Q: What does ML-r2SCAN give for orthorhombic PdRh2V in No. 47?
A: The elastic shear modulus is 113 GPa.

Task: estimate the ML-r²SCAN+U result for tetragonal C6H9AsO6 in No. 111.
Answer: elastic shear modulus 7 GPa

Q: What does ML-r2SCAN give for Rh6ZnIn5 in Cmmm?
A: The elastic shear modulus is 77 GPa.

Q: What does ML-r2SCAN give for triclinic SnGa6Ag in No. 2?
A: The elastic shear modulus is 17 GPa.

Q: What does ML-r²SCAN+rVV10 give for tetragonal Mg4BaSe5 in No. 139?
A: The elastic shear modulus is 33 GPa.

Task: estimate the ML-r2SCAN result for orthorhombic BiNiPa in No. 62.
Answer: elastic shear modulus 42 GPa

Task: estimate the ML-r2SCAN result for rhombohedral Cu6Cr4Ca9Si3 in No. 166.
Answer: elastic shear modulus 30 GPa

Task: estimate the ML-r2SCAN result for Nb15O37 in C2.
Answer: elastic shear modulus 65 GPa

Task: estimate the ML-r2SCAN result for orthorhombic ZnLaAsO in No. 58.
Answer: elastic shear modulus 44 GPa

Q: What does ML-r2SCAN give for BaRhCuZn in R3m?
A: The elastic shear modulus is 23 GPa.

Q: What does ML-r2SCAN give for HfGaZn4 in F-43m?
A: The elastic shear modulus is 42 GPa.

Q: What does ML-r2SCAN give for monoclinic Sn12Au11ReMg6Sc6 in No. 6?
A: The elastic shear modulus is 35 GPa.